Machine-learning estimates, not calculations

I$\bar{4}$2d CuInSe$_{2}$ (101)/R$\bar{3}$m SrCN$_{2}$ (11$\bar{2}$0) interface / ML-estimated r²SCAN+rVV10 / work of separation: 1.1 J/m²
Pnma IrSi(101) on Fm-3m ZrC(100) / ML-estimated r²SCAN+rVV10 / work of separation: 3.02 J/m²
I4/m Ti4O5(001) on Pm-3m HfRu(110) / ML-estimated r²SCAN+rVV10 / work of separation: 2.81 J/m²
Pm-3m HfRu(100) on I4/mcm RbN3(001) / ML-estimated r²SCAN+rVV10 (remark: this method failed a lab check: work of separation) / work of separation: 2.26 J/m²
Pm-3m ZrIr3(100) on Pm-3n Mo3Ge(100) / ML-estimated r²SCAN+rVV10 / work of separation: 5.31 J/m²
Pnnm CrB$_{4}$ (101)/I$\bar{4}$ Cu$_{2}$ZnSnS$_{4}$ (100) interface / ML-estimated r²SCAN+rVV10 (remark: this method failed a lab check: work of separation) / work of separation: 1.8 J/m²
P$\bar{6}$2m Pd$_{2}$Si (0001)/Fm$\bar{3}$m PtSn$_{2}$ (110) interface / ML-estimated r²SCAN+rVV10 / work of separation: 2.15 J/m²
P63/mmc Er(10-11) on P42/nmc ZrO2(101) / ML-estimated r²SCAN+rVV10 (remark: this method failed a lab check: work of separation) / work of separation: 2.34 J/m²
P63/mmc Mg(0001) on F-43m CdTe(111)B / ML-estimated r²SCAN+rVV10 (remark: this method failed a lab check: work of separation) / work of separation: 0.68 J/m²
Fm$\bar{3}$m LaH$_{2}$ (110)/Fm$\bar{3}$m BaSe (100) interface / ML-estimated r²SCAN+rVV10 (remark: this method failed a lab check: work of separation) / work of separation: 0.57 J/m²
Ibam Ti6Ge5(110) on P4/mbm Hf3Si2(100) / ML-estimated r²SCAN+rVV10 / work of separation: 3.17 J/m²
P4$_{2}$/nmc Nb$_{4}$O$_{5}$ (101)/Pmmn CuTe (001) interface / ML-estimated r²SCAN+rVV10 / work of separation: 1.33 J/m²
Pm$\bar{3}$m LaB$_{6}$ (111)/Fm$\bar{3}$m Na$_{2}$Te (111) interface / ML-estimated r²SCAN+rVV10 (remark: this method failed a lab check: work of separation) / work of separation: 0.46 J/m²
Pm$\bar{3}$m LuPd (100)/P$\bar{3}$1m BaSb$_{2}$O$_{6}$ (10$\bar{1}$2) interface / ML-estimated r²SCAN+rVV10 (remark: this method failed a lab check: work of separation) / work of separation: 3.79 J/m²
P-421c Pd4Se(001) on P63/mmc Ti2AlN(0001) / ML-estimated r²SCAN+rVV10 / work of separation: 5.21 J/m²
Fm$\bar{3}$m Co$_{2}$MnGa (110)/P6$_{3}$/mcm Zr$_{5}$Al$_{3}$C (10$\bar{1}$0) interface / ML-estimated r²SCAN+rVV10 / work of separation: 3.69 J/m²